At the ML-HSE level, V_O in monoclinic MgP₂O₆ (space group C2/c, #15) (remark: further charges may be stable) shows an E(0/1-) - E_VBM of 6.3 eV. At the ML-HSE level, F_O in monoclinic LaNbO₄ (space group C2/c, #15) (remark: further charges may be stable) shows an E(0/1-) - E_VBM of 4.7 eV.